# Machine-learning estimates for materials that may not exist

an ML model of a learned potential gives Se0.58Ge0.21Te0.1Si0.06Sb0.05 glass a density ρ of 4.15 g/cm³. an ML model of a learned potential predicts that Se0.57Te0.2Sb0.12As0.11 glass has a density ρ of 4.91 g/cm³. an ML model of a learned potential gives Se0.69S0.14Sb0.09Ge0.08 glass a density ρ of 4.06 g/cm³. an ML model of a learned potential predicts that amorphous As30Ga5Ge3S62 has a density ρ of 2.94 g/cm³.